These calculated values have been blurred a little, so none is exact.

Approximate r2SCAN | the Ru (11-22) grain boundary with O at interstitial site 1 | segregation energy normalised per defect | -0.3 eV
Estimated binding energy E_b (energy released on pairing) for neutral pair from neutral constituents for an oxygen divacancy (V_O–V_O) in disilicon dinitride oxide (Cmc2_1) (approximate HSE06): about 0.26 eV.
For a crystalline TaAlC2 gate on amorphous HfO2, interfacial oxygen 7 nm⁻² (remark: a learned potential made the glass), the approximate r2SCAN ideal work of separation with unrelaxed surfaces is 2.7 J/m^2.
For Si3Ge(112) [diamond structure (110)] on a Gd2O3(110) substrate (remark: 4f levels left out), the approximate r2SCAN+rVV10 with HSE06 band edges CBO (Si3Ge relative to Gd2O3) is about -0.50 eV.
For a fluorine–fluorine defect pair (F_O–F_O) in disilicon dinitride oxide (Cmc2_1), the approximate HSE06 metastable charge-state transition level (1+/0) under the CBM is 3.86 eV.
